ML-r2SCAN meta-GGA predicts that a neutral vacant carbon site in W3C in #182 has a change in total supercell magnetisation on introducing a vacancy of 0.00 μB.